Learned estimates of DFT results

Within ML-r²SCAN, Y5Rh4Pd intermetallic [#123] is found to have an elastic constant C13 of 90 GPa.
Within ML-r²SCAN+U, ScZrSbO6 [#163] (temp. 300 K) is found to have a frequency ω at which the normalized cumulative κL reaches 90% of 206 cm⁻¹.